Estimates for ideal, clean interfaces

Task: estimate the ML-predicted r2SCAN+rVV10 result for Pnma Pt3Ge2(001) on Pbam Y4C5(010).
Answer: work of separation per unit area 2.26 J m-2

Task: estimate the ML-predicted r2SCAN+rVV10 result for P63/mmc Ru(10-10) on Pnma PtGe(101).
Answer: work of separation per unit area 4.04 J m-2

Task: estimate the ML-predicted r2SCAN+rVV10 result for cubic LaN(100) deposited on cubic pyrochlore Ca2Ta2O7(100).
Answer: work of separation per unit area 1.53 J m-2

Task: estimate the ML-predicted r2SCAN+rVV10 result for Fm-3m Rh(100) on Fm-3m CoO(100) (remark: this method failed a lab check: work of separation).
Answer: work of separation per unit area 1.77 J m-2

Q: What does ML-predicted r2SCAN+rVV10 give for Fm-3m BaSe(100) on P63mc MgTe(10-10)?
A: The work of separation per unit area is 0.5 J m-2.

Task: estimate the ML-predicted r2SCAN+rVV10 result for Pm-3n V3Sn(100) on Fm-3m TiN(100).
Answer: work of separation per unit area 2.79 J m-2

Q: What does ML-predicted r2SCAN+rVV10 give for body-centered cubic Nb(100) deposited on rhombohedral MoS2(0001) (remark: this method failed a lab check: work of separation)?
A: The work of separation per unit area is 2.15 J m-2.

Task: estimate the ML-predicted r2SCAN+rVV10 result for cubic Mo3Ge(100) deposited on fcc Cu(111).
Answer: work of separation per unit area 3.26 J m-2

Q: What does ML-predicted r2SCAN+rVV10 give for C2/m Ca3V2O8(100) on I4/mmm KAgO(110)?
A: The work of separation per unit area is 0.8 J m-2.

Task: estimate the ML-predicted r2SCAN+rVV10 result for cubic NdB6(111) deposited on hexagonal MoSe2(0001) (remark: this method failed a lab check: work of separation).
Answer: work of separation per unit area 0.47 J m-2

Task: estimate the ML-predicted r2SCAN+rVV10 result for P42/n Hf3Ge(100) on I-42m Cu2ZnGeSe4(001) (remark: this method failed a lab check: work of separation).
Answer: work of separation per unit area 2.66 J m-2

Q: What does ML-predicted r2SCAN+rVV10 give for hexagonal close-packed Os(10-10) deposited on rhombohedral Sr3P2O8(0001) (remark: this method failed a lab check: work of separation)?
A: The work of separation per unit area is 0.7 J m-2.

Q: What does ML-predicted r2SCAN+rVV10 give for monoclinic NbSb2(10-1) deposited on orthorhombic TiSi(001)?
A: The work of separation per unit area is 1.58 J m-2.

Task: estimate the ML-predicted r2SCAN+rVV10 result for Fm-3m Co(111) on P21/c Co2Al9(101).
Answer: work of separation per unit area 3.77 J m-2

Task: estimate the ML-predicted r2SCAN+rVV10 result for P21/c MoO2(10-1) on P63/mmc CuAlO2(11-20) (remark: this method failed a lab check: work of separation).
Answer: work of separation per unit area 1.56 J m-2

Q: What does ML-predicted r2SCAN+rVV10 give for orthorhombic Pt2Ge3(100) deposited on cubic SrMg(110)?
A: The work of separation per unit area is 2.52 J m-2.